formula  space group  case  theory  remark  result
InAs0.625P0.375/AlSb on GaSb(001)  -  -  ML-HSE06 with spin–orbit coupling  this method failed a lab check  valence band offset E_v(InAs₀.₆₂₅P₀.₃₇₅) − E_v(AlSb) -0.28 eV
glassy Al₀.₆₉Mg₀.₂₄Ta₀.₀₇O₁.₄₅  -  -  ML-r2SCAN meta-GGA  a learned potential made the glass  DC dielectric constant 9.6
GaInF₄  C2/m  -  ML-r²SCAN+rVV10  -  electron effective mass 0.60 m0
crystalline SnNi/amorphous ZrO₂ interface  -  -  ML-r2SCAN meta-GGA  a learned potential made the glass  unrelaxed W_sep 0.40 J m⁻²
NaY(SiS₃)₂ (210)  Pna2₁  -  ML-r2SCAN meta-GGA  -  valence band maximum below the vacuum level 5.92 eV
Cu3AgSnSb4Pt3S12  P212121  -  ML-r2SCAN meta-GGA  -  hole mass 1.19 m0
Ni₂In₂O₅  C2/c  calculated at 300 K  ML-r²SCAN+U  -  monoisotopic lattice thermal conductivity 10.9 W/(m K)
glassy Al₀.₄Y₀.₂₈Ba₀.₂₂Si₀.₁O₁.₄₄  -  -  ML-r²SCAN+rVV10  a learned potential made the glass  energy of formation ΔE_f -3.41 eV per atom